Estimates, from a fitted model

For each compound: ML-estimated Debye temperature [K]; ML-estimated highest phonon frequency [meV]; ML-estimated melting point [K]; ML-estimated thermal conductivity [W/(m K)]
La$_{3}$Ni$_{2}$K$_{2}$N$_{3}$: 231 74 1266 3.8
V$_{0.35}$Ta$_{0.65}$: 258 36 2525 19
NdSi₂Pt₂C: 312 90 1821 10
Zr2Fe17N3: 405 64 1641 10
Sc$_{2}$Ru$_{12}$Ca$_{7}$: 289 40 1572 15
AuIr$_{7}$: 343 25 2309 90
HfNbEu (Im$\bar{3}$m): 164 22 1489 11
YFe$_{4}$As$_{12}$ (Im$\bar{3}$): 426 40 1361 3.2